Estimated by a model fitted to DFT

## monoclinic HfO2 (space group P21/c), K on Hf's site next to Y on Hf's site
ML-HSE results
E_bind ((K_Hf–Y_Hf)′′′′ from K_Hf′′′ + Y_Hf′, positive = bound): -0.53 eV

## cubic BN, As-H pair (As_B–H_i)
ML-estimated HSE results
remark: shallow levels aren't counted
(+/0) charge transition level above the VBM: 4.74 eV

## 3C-SiC (space group #216), diffusion of C-site As via C vacancies, charge state +1
estimated r²SCAN results
migration barrier: 5.54 eV

## alpha-Al2O3 (space group #167), Si-Cu pair (Si_Al–Cu_i)
ML-estimated HSE results
E_bind (neutral pair from neutral constituents, positive = bound): 3.42 eV

## wurtzite GaN, P substituting for Ga neighboring vanadium at an interstitial site
ML-HSE results
remark: shallow levels aren't counted
(+/0) charge transition level above the VBM: 2.83 eV

## C (space group #227), C-F pair (C_i–F_i)
surrogate HSE results
E_bind ((C_i–F_i)^{•} from C_i^{•} + F_i′ + h⁺, positive = bound): 3.06 eV

## zinc-blende ZnS, O-vacancy pair (O_S–V_Zn)
estimated HSE results
remark: shallow levels aren't counted
(2+/+) charge transition level above the VBM: 0.07 eV

## hafnon (HfSiO4), Mo-Si pair (Mo_Hf–Si_Hf)
estimated HSE results
E_bind ((Mo_Hf–Si_Hf)^{×} from Mo_Hf^{×} + Si_Hf^{×}, positive = bound): 0.16 eV

## CuAu-I ordered InGaAs2 (space group P-4m2), Mg on Ga's site next to Sr on In's site, an ordered alloy
ML-predicted HSE results
E_bind (E_F at midgap, positive = bound): -0.39 eV

## diamond-cubic Ge, C-Sb pair (C_Ge–Sb_Ge)
ML-predicted HSE results
E_bind (neutral pair from neutral constituents, positive = bound): 0.06 eV

## molybdenite (MoS2) (space group #194), S-Ta pair (S_Mo–Ta_Mo)
ML-estimated HSE results
E_bind ((S_Mo–Ta_Mo)′ from S_Mo^{×} + Ta_Mo′, positive = bound): 0.17 eV

## diamond cubic Si (space group Fd-3m), Ag on Si's site next to Se on Si's site
surrogate HSE results
remark: shallow levels aren't counted
(0/−) charge transition level below the CBM: 0.18 eV

## zinc-blende InP (space group #216), interstitial O (O_i) diffusion, charge state -2
estimated HSE results
migration barrier: 1.89 eV

## monoclinic ZrO2 (space group #14), interstitial Ti (Ti_i) diffusion, charge state +1
ML-estimated r²SCAN results
migration barrier: 2.66 eV

## hexagonal GeO2, Zn-F pair (Zn_Ge–F_i)
surrogate HSE results
E_bind (neutral pair from neutral constituents, positive = bound): 1.01 eV

## ZnSe (space group F-43m), S migration by the interstitial mechanism, zinc-blende, charge 0
ML-predicted HSE results
migration barrier: 0.7 eV

## ZrSiO4 (space group I41/amd), Ag on Si's site next to interstitial F
surrogate HSE results
E_bind ((Ag_Si–F_i)′′′ from Ag_Si′′ + F_i′, positive = bound): 0.07 eV

## cubic GaAs, Ca-Ta pair (Ca_Ga–Ta_Ga)
ML-estimated HSE results
remark: shallow levels aren't counted
(+/0) charge transition level above the VBM: 0.89 eV

## 2H-AlN, Sn-Mn pair (Sn_Al–Mn_i)
surrogate HSE results
E_bind ((Sn_Al–Mn_i)^{•••} from Sn_Al^{•} + Mn_i^{••}, positive = bound): -1.15 eV

## HfZrO4 (space group Pc), Sr on Hf's site next to Ta on Zr's site, an ordered alloy
estimated HSE results
E_bind ((Sr_Hf–Ta_Zr)′′′′′ from Sr_Hf′′ + Ta_Zr′′′, positive = bound): -0.52 eV

## 2H-WSe2 (space group P63/mmc), Nb on W's site next to Ti on W's site
surrogate HSE results
E_bind ((Nb_W–Ti_W)′′ from Nb_W′ + Ti_W′, positive = bound): -0.53 eV

## cubic Sc2O3 (space group #206), Mn-N pair (Mn_Sc–N_O)
ML-HSE results
E_bind ((Mn_Sc–N_O)^{••} from Mn_Sc^{×} + N_O^{••}, positive = bound): 1.32 eV

## tetragonal SrTiO3 (space group I4/mcm), C on Ti's site next to Ge on Sr's site
ML-estimated HSE results
E_bind ((C_Ti–Ge_Sr)^{×} from C_Ti^{×} + Ge_Sr^{×}, positive = bound): 0.52 eV

## InGaZnO4 (space group #10), Ca-vacancy pair (Ca_Ga–V_O), an ordered alloy
ML-HSE results
E_bind (E_F at the CBM, positive = bound): 0.28 eV